Estimates from a network trained on simulations for known or invented materials (not simulated directly)

Mn2VF6 (P42/mnm, #136) by ML-HSE06 -> high-frequency dielectric constant 2.32